Estimates for ideal, clean interfaces

| Compound | Method | Ideal work of separation (W_sep) [J/m2] |
|---|---|---|
| P4/mmm MnPt(001) deposited on Pm-3m NdCd(110) | ML-r2SCAN+rVV10 | 2.64 |
| Ccce AuSn4(110) on Cmcm TaB(010) | ML-r2SCAN+rVV10 | 3.42 |